These calculated values have been blurred a little, so none is exact.

For a system consisting of substitutional B on Ge or Si sites at the Si$_{0.5}$Ge$_{0.5}$/Si(110) interface (1.19×10¹⁴ per cm²) (remark: the alloy is an ordered stand-in), the approximate HSE segregation energy (from the interior of Si) is -0.2 eV.
The approximate HSE data give the segregation energy (from the interior of In0.5Ga0.5P) for Ge in place of Ga or In at the interface of In0.5Ga0.5P on GaAs(001) (1.56×10¹⁴ per cm²) as 0.0 eV.
Note on substitutional C on the As or P site at the In$_{0.5}$Ga$_{0.5}$P/GaAs(001) heterointerface (1.56×10¹⁴ per cm²): segregation energy (from the interior of In0.5Ga0.5P) with approximate r²SCAN is -0.14 eV.
For Pb in place of Si at the interface of GaP on Si(001) (0.84×10¹⁴ per cm²), the segregation energy (from the interior of Si) at the approximate r²SCAN level of theory is -0.1 eV.
Our approximate r²SCAN estimate of the segregation energy (from the interior of In0.5Ga0.5P) for substitutional Mn on the Ga or In site at the In$_{0.5}$Ga$_{0.5}$P/GaAs(001) heterointerface (1.56×10¹⁴ per cm²) is about 0.0 eV.
Property: segregation energy (from the interior of In0.5Al0.5P); system: an interfacial Sn impurity occupying the Al, Ga or In site in the In$_{0.5}$Al$_{0.5}$P-on-In$_{0.5}$Ga$_{0.5}$P(001) heterostructure (1.55×10¹⁴ per cm²); approximate HSE value: about 0.01 eV.
